Machine-learning estimates, not calculations

Task: estimate the ML-estimated r2SCAN+rVV10 result for a hexagonal PtSn(10-10)/full-Heusler Co2MnSn(111) stack.
Answer: work of separation 2.91 J/m²

Task: estimate the ML-estimated r2SCAN+rVV10 result for a tetragonal Hf2Ge(211)/tetragonal BaNb7O9(001) stack.
Answer: work of separation 1.66 J/m²

Task: estimate the ML-estimated r2SCAN+rVV10 result for a TiO2(101) [P4_2/mnm]/tetragonal Cu2ZnSiTe4(110) stack.
Answer: work of separation 0.52 J/m²

Task: estimate the ML-estimated r2SCAN+rVV10 result for P63/mmc Tm(0001) on Pnnm FeAs2(001) (remark: this method failed a lab check: work of separation).
Answer: work of separation 3.71 J/m²

Q: What does ML-estimated r2SCAN+rVV10 give for a D0a Cu3Al(021)/trigonal SrZn2P2(0001) stack (remark: this method failed a lab check: work of separation)?
A: The work of separation is 1.51 J/m².

Q: What does ML-estimated r2SCAN+rVV10 give for a cubic LaPd3(110)/orthorhombic inverse perovskite Sr3SiO(100) stack (remark: this method failed a lab check: work of separation)?
A: The work of separation is 2.02 J/m².

Task: estimate the ML-estimated r2SCAN+rVV10 result for R-3m YOF(01-12) on R-3m KLaO2(0001).
Answer: work of separation 0.39 J/m²

Q: What does ML-estimated r2SCAN+rVV10 give for a cubic ZnFe2O4(111)/orthorhombic RuP2(001) stack?
A: The work of separation is 1.56 J/m².

Q: What does ML-estimated r2SCAN+rVV10 give for a hexagonal close-packed Os(10-11)/cubic ThN(110) stack?
A: The work of separation is 3.26 J/m².

Q: What does ML-estimated r2SCAN+rVV10 give for a cubic Sc3InN(110)/tetragonal Ta5Ge3(110) stack?
A: The work of separation is 2.73 J/m².

Q: What does ML-estimated r2SCAN+rVV10 give for a hexagonal Zr5Al3C(0001)/hexagonal WS2(0001) stack (remark: this method failed a lab check: work of separation)?
A: The work of separation is 1.19 J/m².

Task: estimate the ML-estimated r2SCAN+rVV10 result for a face-centered cubic Pb(100)/inverse perovskite Ti3AlN(110) stack.
Answer: work of separation 2.59 J/m²

Q: What does ML-estimated r2SCAN+rVV10 give for a cubic NiAl(110)/orthorhombic FeB(001) stack?
A: The work of separation is 2.9 J/m².

Q: What does ML-estimated r2SCAN+rVV10 give for a rhombohedral CuRhO2(10-14)/tetragonal PdS(110) stack?
A: The work of separation is 0.95 J/m².

Task: estimate the ML-estimated r2SCAN+rVV10 result for Pt(111) bonded to VSi-terminated V3Si(001) (remark: this method has passed no lab check, and failed one on pairs that react).
Answer: work of separation 5.39 J/m²

Task: estimate the ML-estimated r2SCAN+rVV10 result for a monoclinic Cu2SnS3(010)/orthorhombic BaSiN2(010) stack.
Answer: work of separation 0.72 J/m²